Predictions of a model fitted to DFT for materials that may not exist (not calculations)

With ML-r²SCAN+rVV10 with HSE06 band edges, we obtain for Hᵢ in BaTe₂F₁₀ (space group C2/c, No. 15) (at the chemical potential limit most favorable to the defect) (remark: further charges may be stable) a formation energy with Fermi level at valence band top (charge 0) of 2.12 eV.

Calculations on Geᵢ in Rb₂GeF₆ (space group P3̄m1, No. 164) (at the chemical potential limit most favorable to the defect) with ML-r²SCAN with HSE06 band edges (remark: further charges may be stable) yield a formation energy with Fermi level at valence band top (charge 0) of 4.38 eV.

With ML-r²SCAN with HSE06 band edges, we obtain for Na vacancy in Na7TaS6 (space group Pc) (in the growth that favours it most) (remark: further charges may be stable) a formation energy with Fermi level at valence band top (charge 0) of 1.25 eV.

With ML-r²SCAN+rVV10 with HSE06 band edges, we obtain for Vac_O in MoSeO (space group P3̄m1, No. 164) (at the chemical potential limit most favorable to the defect) (remark: further charges may be stable) a formation energy with Fermi level at valence band top (charge 0) of 1.61 eV.

With ML-r²SCAN with HSE06 band edges, we obtain for Ge_Ti in SrCa₃TiN₄ (space group I4₁/a, No. 88) (at the chemical potential limit most favorable to the defect) (remark: further charges may be stable) a formation energy with Fermi level at valence band top (charge 0) of -0.02 eV.

With ML-r²SCAN with HSE06 band edges, we obtain for Tm_At in Ba₂NAt (space group R3̄m, No. 166) (at the chemical potential limit most favorable to the defect) (remark: further charges may be stable) a formation energy with Fermi level at valence band top (charge 0) of 2.97 eV.

With ML-r²SCAN+rVV10 with HSE06 band edges, we obtain for Cl_Te in BaMgTe₂ (space group Pnma, No. 62) (at the chemical potential limit most favorable to the defect) (remark: further charges may be stable) a formation energy with Fermi level at valence band top (charge 0) of 0.98 eV.

With ML-r²SCAN+rVV10 with HSE06 band edges, we obtain for interstitial Cu in CdBeTe2 (space group I-42d) (in the growth that favours it most) (remark: further charges may be stable) a formation energy with Fermi level at valence band top (charge 0) of 2.35 eV.

Calculations on Y on Sr's site in SrY2PtO6 (space group R3) (in the growth that favours it most) with ML-r²SCAN with HSE06 band edges (remark: further charges may be stable) yield a formation energy with Fermi level at valence band top (charge 0) of 1.50 eV.

Calculations on Mn_Al in chalcopyrite Ga₀.₅Al₀.₅N (at the chemical potential limit most favorable to the defect) with ML-r²SCAN with HSE06 band edges (remark: further charges may be stable) yield a formation energy with Fermi level at valence band top (charge 0) of 1.42 eV.

Calculations on As on Si's site in Sr3Ga3SbSi2O14 (space group P321) (in the growth that favours it most) with ML-r²SCAN with HSE06 band edges (remark: further charges may be stable) yield a formation energy with Fermi level at valence band top (charge 0) of 1.58 eV.

With ML-r²SCAN with HSE06 band edges, we obtain for Caᵢ in Ca₂TeO₅ (space group C2/c, No. 15) (at the chemical potential limit most favorable to the defect) (remark: further charges may be stable) a formation energy with Fermi level at valence band top (charge 0) of 5.18 eV.

Calculations on Sn_In in ZnIn₂SnAs₄ (space group I4̄2m, No. 121) (at the chemical potential limit most favorable to the defect) with ML-r²SCAN with HSE06 band edges (remark: further charges may be stable) yield a formation energy with Fermi level at valence band top (charge 0) of 0.07 eV.

With ML-r²SCAN with HSE06 band edges, we obtain for Sm_U in U(SeO₃)₂ (space group Pa3̄, No. 205) (at the chemical potential limit most favorable to the defect) (remark: further charges may be stable) a formation energy with Fermi level at valence band top (charge 0) of 2.21 eV.

Calculations on I_S in BiS₂ (space group C2/m, No. 12) (at the chemical potential limit most favorable to the defect) with ML-r²SCAN+rVV10 with HSE06 band edges (remark: further charges may be stable) yield a formation energy with Fermi level at valence band top (charge 0) of 2.08 eV.

With ML-r²SCAN+rVV10 with HSE06 band edges, we obtain for Sn on Bi's site in Sr3BiN (space group Pm-3m) (in the growth that favours it most) (remark: further charges may be stable) a formation energy with Fermi level at valence band top (charge 0) of 0.53 eV.